formula & symmetry & method & calculated density [g/cm³] \\
\hline
Cs5F4 & P-3m1 & ML-r2SCAN & 4.1 \\